Estimates, from a fitted model

For each compound: ML-estimated a-axis lattice constant [angstroms]; ML-estimated thermal conductivity [W m⁻¹ K⁻¹]; ML-estimated bulk modulus B [GPa]; ML-estimated shear modulus [gigapascals]; ML-estimated linear expansion coefficient [10⁻⁶ K⁻¹]
HfAs2O7 (Pa-3) 7.92 6.0 80 44.1 -0.7
YbAlSn (P-62m) 5.399 13.5 57 34.7 16
tetragonal double perovskite Sr2NbFeO6 5.546 3.61 170 74 9
Li2GeCo (F-43m) 5.918 26.0 74 44.0 18
ErPOs (P-62m) 6.68 9.2 180 82 8
AgZnCoF6 (P4_2/mnm) 5.073 1.76 72 24.9 12
Re0.1W0.9O3 (Pm-3m) 4.832 10.1 170 105 1.1
Rh0.57Fe0.43O2 (P42/mnm) 4.460 12.4 220 76 6.7
Ge0.9Hf0.1O2 (P4_2/mnm) 4.655 22.8 240 134 5.2
Ba0.2Sr0.8C2 (I4/mmm) 4.478 3.88 46 15.7 16
Ca3CrO3Sb (P6_3/mmc) 4.605 2.73 72 44.3 13
Ho2NiB3H (P4/mbm) 6.67 18.8 140 93 9
NbSeFe2 (Fm-3m) 6.053 6.2 150 55 12
CuCr1.43Ti0.57S4 (Fd-3m) 9.75 1.49 90 38.1 11
BaTi0.49Zr0.51O3 (Pm-3m) 4.760 5.2 150 104 9
Ho2FeS4 (P-3m1) 9.10 1.97 75 30.5 9
KRb2EuCl6 (Fm-3m) 10.98 1.14 18 8.1 27
TbHfGe (I4/mmm) 4.085 9.4 90 50 10
InMo6Se8 (R-3) 10.12 1.48 43 17.4 15
Mn2InPO6 (R-3) 7.43 3.24 130 52 8
Sr2ScPO6 (Fm-3m) 7.59 4.87 170 105 9
SnSb0.47Bi1.53Te4 (R-3m) 4.331 0.62 35 19.0 19
Fe3As6Au20 (Fm-3m) 7.38 9.8 120 24.5 16
CaFK2Li2 (Fm-3m) 6.90 45.8 14 6.1 38